## TlErS2 in R-3m, no. 166
ML-r2SCAN+rVV10 shifted to the HSE06 gap results
long-wavelength Δn: 0.082

## PaTl2IF6 in I-4c2, no. 120
ML-r2SCAN+rVV10 shifted to the HSE06 gap results
long-wavelength Δn: 0.065

## Na2InSn2Br7 in P-1, no. 2
ML-r2SCAN+rVV10 shifted to the HSE06 gap results
long-wavelength Δn: 0.117

## NaTl2PaO4 in P2/m, no. 10
ML-r2SCAN+rVV10 shifted to the HSE06 gap results
long-wavelength Δn: 0.191

## CaMg(O2)2 in C2, no. 5
ML-r2SCAN shifted to the HSE06 gap results
long-wavelength Δn: 0.173

## NaTcSe2F4 in P-421m, no. 113
ML-r2SCAN+rVV10 shifted to the HSE06 gap results
long-wavelength Δn: 0.47

## Y2Mn5Al3Ag5Te9Se6 in Cm
ML-r2SCAN+rVV10 shifted to the HSE06 gap results
long-wavelength Δn: 0.049

## CsRbAl2Cl8 in R-3, no. 148
ML-r2SCAN+rVV10 shifted to the HSE06 gap results
long-wavelength Δn: 0.0031

## Sr2YNbO6 in C2/m, no. 12
ML-r2SCAN shifted to the HSE06 gap results
long-wavelength Δn: 0.0161

## RbTl2VCl5 in Immm, no. 71
ML-r2SCAN+U+rVV10 shifted to the HSE06 gap results
long-wavelength Δn: 0.036

## Cs2SeS3 in P21/c
ML-r2SCAN+rVV10 shifted to the HSE06 gap results
long-wavelength Δn: 0.183

## C13H14BrNO3Cr in P-1, no. 2
ML-r2SCAN+rVV10 shifted to the HSE06 gap results
long-wavelength Δn: 0.135

## KNaAl5N5O5 in C2/c, no. 15
ML-r2SCAN+rVV10 shifted to the HSE06 gap results
long-wavelength Δn: 0.074

## Gd2Mg2O5 in Pnma, no. 62
ML-r2SCAN shifted to the HSE06 gap results
long-wavelength Δn: 0.0263

## B13H13ClP2O2 in P21, no. 4
ML-r2SCAN+rVV10 shifted to the HSE06 gap results
long-wavelength Δn: 0.069

## LiAgFe2Se4 in I-4, no. 82
ML-r2SCAN shifted to the HSE06 gap results
long-wavelength Δn: 0.050

## TiTa(PO4)3 in R3c, no. 161
ML-r2SCAN shifted to the HSE06 gap results
long-wavelength Δn: 0.0110

## Tl4GaAg7Hg7S7I12 in Pmma, no. 51
ML-r2SCAN shifted to the HSE06 gap+SOC results
long-wavelength Δn: 0.081

## Tl2TiSe3 in Amm2
ML-r2SCAN+rVV10 shifted to the HSE06 gap results
long-wavelength Δn: 0.155

## SrCdHf2O6 in P1
ML-r2SCAN shifted to the HSE06 gap results
long-wavelength Δn: 0.030

## Y12Ge5S28 in P1
ML-r2SCAN shifted to the HSE06 gap results
long-wavelength Δn: 0.0175

## TiO2(CO2) in Cmcm
ML-r2SCAN+rVV10 shifted to the HSE06 gap results
long-wavelength Δn: 0.216

## CsRe3O6F10 in P-1
ML-r2SCAN shifted to the HSE06 gap results
long-wavelength Δn: 0.084

## Sm2Cu2Ni3S7 in Fmmm
ML-r2SCAN shifted to the HSE06 gap results
long-wavelength Δn: 0.211